Properties predicted by machine learning for possibly hypothetical materials.

crystal; space group; case; functional; remark; result
ytterbium(II) chloride (YbCl2); #61; -; ML-HSE; -; estimated bandgap energy 3.51 eV
bcc palladium; -; dilute solid solution of lanthanum; ML-r²SCAN; -; ΔH_sol (elemental solute reference) -2.78 eV
GaAs0.9375P0.0625–AlAs0.9375Sb0.0625 heterointerface grown on GaAs(001); -; -; ML-HSE06 + SOC; this method failed a lab check; valence band offset of the first layer with respect to the second layer 0.40 eV
a-LaNbGeOx (La:Nb:Ge = 46:42:12); -; -; ML-r2SCAN+rVV10; a learned potential made the glass; dens. 5.44 g/cm^3